Machine-learning estimates, not calculations

ML-predicted r²SCAN+rVV10 gives the R-3c NaNO3(10-11)/P2/c Lu2WO6(100) interface a separation work of 1.27 J/m².
ML-predicted r²SCAN+rVV10 gives P-421c Pd4S(001) on R-3m CdCN2(01-12) (remark: this method failed a lab check: work of separation) a separation work of 1.35 J/m².
ML-predicted r²SCAN+rVV10 predicts that Be(0001) on rutile-type GeO2(101) (remark: this method failed a lab check: a work of adhesion's change between two substrates) has an ideal work of separation (W_sep) of 2.33 J/m².
ML-predicted r²SCAN+rVV10 gives the Cmcm NiB(010)/F-43m ScNiSb(110) interface (remark: this method failed a lab check: work of separation) a separation work of 2.31 J/m².
ML-predicted r²SCAN+rVV10 gives Fm-3m ThN(100) on P63/mmc NbSe2(0001) a separation work of 2.35 J/m².
ML-predicted r²SCAN+rVV10 predicts that P-3m1 Tm2O2S(0001) on P63/mmc WS2(0001) has a separation work of 0.36 J/m².
ML-predicted r²SCAN+rVV10 gives the Ibam SiS2(010)/P-4m2 AlInP2(112) [zincblende (110)] interface a separation work of 0.24 J/m².
ML-predicted r²SCAN+rVV10 gives the Fm-3m CrN(100)/Fm-3m BaS(100) interface a separation work of 0.79 J/m².